ML-r2SCAN meta-GGA gives a neutral gold vacancy (VAu) in Au2LaSi2 (space group I4/mmm) (Au-rich limit) a formation energy of 0.9 eV.
ML-r2SCAN meta-GGA gives a neutral calcium vacancy (VCa) in Au6Ca2Mg (space group P-3m1) (Ca-rich limit) a formation energy of 3.1 eV.
ML-r2SCAN+rVV10 predicts that a neutral sulfur vacancy (VS) in GeInLaS4 (space group P2_1) (S-rich limit) has a formation energy of 1.7 eV.
ML-r2SCAN meta-GGA predicts that a neutral Ni vacancy in CrCo2Ni9 (space group P4/mmm) (Ni-rich) has a formation energy of 1.5 eV.
ML-r2SCAN meta-GGA predicts that a neutral Ba vacancy in Ba2HfO4 (space group I4/mmm) (Ba-rich) has a formation energy of 8.7 eV.
ML-r2SCAN+rVV10 gives a neutral Se vacancy in BaFe2GeSe6 (space group I-4) (Se-rich) a formation energy of 1.6 eV.
ML-r2SCAN meta-GGA predicts that a neutral hafnium vacancy (VHf) in Hf5Si6Zr5 (space group Pmm2) (Hf-rich limit) has a formation energy of 2.9 eV.
ML-r2SCAN meta-GGA gives a neutral palladium vacancy (VPd) in Pd3Pt2Sr (space group P6/mmm) (Pd-rich limit) a formation energy of 1.0 eV.
ML-r2SCAN meta-GGA predicts that a neutral germanium vacancy (VGe) in hafnium digermanide (space group Fddd) (Ge-rich limit) has a formation energy of 1.7 eV.
ML-r2SCAN meta-GGA predicts that a neutral Sr vacancy in Sr4Ir3O10 (space group P21/c) (Sr-rich) has a formation energy of 6.1 eV.
ML-r2SCAN meta-GGA gives a neutral O vacancy in Zr5O(PO4)6 (space group P-31c) (O-rich) a formation energy of 4.7 eV.
ML-r2SCAN meta-GGA gives a neutral sodium vacancy (VNa) in As23Na4 (space group R32) (Na-rich limit) a formation energy of 2.0 eV.